formula; theory; remark; separation work [J m-2]
film of monoclinic Ga₂O₃(100) on trigonal Ta₂C(0001); ML-r²SCAN+rVV10; this method failed a lab check; 2.79
film of cubic ZnS(100) on tetragonal CuAl₂(101); ML-r²SCAN+rVV10; this method failed a lab check; 1.42
Pm-3m CsBr(110) on Cmme Pb2OClF(010); ML-r²SCAN+rVV10; this method failed a lab check; 0.29
Fm-3m BaF2(110) on I4/mmm Ca4As2O(101); ML-r²SCAN+rVV10; this method failed a lab check; 0.89
film of rhombohedral CaPdF₆(011̄2) on orthorhombic RuAl₂(001); ML-r²SCAN+rVV10; this method failed a lab check; 4.19
film of cubic CoAl(110) on tetragonal AgAlTe₂(101); ML-r²SCAN+rVV10; this method failed a lab check; 1.51
film of cubic Co₂MnGe(111) on cubic SrN₂O₆(111); ML-r²SCAN+rVV10; this method failed a lab check; 1.62
film of cubic KCl(100) on orthorhombic Sb₂Se₃(100); ML-r²SCAN+rVV10; this method failed a lab check; 0.16
film of cubic CoSi₂(110) on tetragonal SnO₂(110); ML-r²SCAN+rVV10; this method failed a lab check; 1.82
film of orthorhombic BaMgF₄(010) on rhombohedral MoS₂(0001); ML-r²SCAN+rVV10; this method failed a lab check; 0.29
Fm-3m NaBr(110) on I4/mcm SrS2(112); ML-r²SCAN+rVV10; this method failed a lab check; 0.59
film of cubic TiRu(110) on monoclinic In₂Si₂O₇(110); ML-r²SCAN+rVV10; this method failed a lab check; 2.70
film of hexagonal Zn(0001) on cubic CaO(100); ML-r²SCAN+rVV10; this method failed a lab check; 0.72
Fd-3m ZnAl2O4(110) on Fm-3m LiH(100); ML-r²SCAN+rVV10; this method failed a lab check; 1.07
film of hexagonal Mg(0001) on tetragonal BaSrTi₂O₆(110) [perovskite (100)]; ML-r²SCAN+rVV10; this method failed a lab check; 1.43
Fd-3m ZrMo2(100) on Fm-3m PbSe(110); ML-r²SCAN+rVV10; this method failed a lab check; 2.61
film of tetragonal RuO₂(100) on monoclinic Pb₂O₃(100); ML-r²SCAN+rVV10; this method failed a lab check; 0.88
film of cubic TiN(100) on cubic Yb(110); ML-r²SCAN+rVV10; this method failed a lab check; 1.57
film of hexagonal Mg(0001) on cubic Ca₃BiN(110); ML-r²SCAN+rVV10; this method failed a lab check; 0.64
R-3m Bi2Te2S(0001) on Ibam Ba2ZnSb2(010); ML-r²SCAN+rVV10; this method failed a lab check; 0.47
film of tetragonal Mo₂B(101) on cubic CaF₂(110); ML-r²SCAN+rVV10; this method failed a lab check; 0.99
F-43m CuI(100) on F-43m SiGe(110); ML-r²SCAN+rVV10; this method failed a lab check; 0.97
film of orthorhombic LaRh(010) on tetragonal TiAlN₂(001) [rock salt (100)]; ML-r²SCAN+rVV10; this method failed a lab check; 1.67
film of cubic NaCl(100) on cubic ThP(100); ML-r²SCAN+rVV10; this method failed a lab check; 0.53
Pm-3m TmAu(110) on Immm RbO(011); ML-r²SCAN+rVV10; this method failed a lab check; 0.54
film of rhombohedral RbLuS₂(101̄1) on tetragonal AgLaOS(001), lattice match 2; ML-r²SCAN+rVV10; this method failed a lab check; 0.85
film of tetragonal TlInSe₂(211) on cubic CoSi(110); ML-r²SCAN+rVV10; this method failed a lab check; 0.99
film of orthorhombic Ni₂Ge(101) on monoclinic InGa₃N₄(010) [wurtzite (11-20)]; ML-r²SCAN+rVV10; this method failed a lab check; 2.12
film of tetragonal ZnSnP₂(101) on orthorhombic BeSiN₂(010), lattice match 3; ML-r²SCAN+rVV10; this method failed a lab check; 1.15
film of cubic ScS(100) on hexagonal MoSe₂(0001); ML-r²SCAN+rVV10; this method failed a lab check; 0.58
film of tetragonal Hf₂Si(001) on tetragonal Rb₂CaH₄(001); ML-r²SCAN+rVV10; this method failed a lab check; 0.95
film of rhombohedral ZnPtF₆(011̄2) on monoclinic Pd₇Se₂(100), lattice match 2; ML-r²SCAN+rVV10; this method failed a lab check; 0.66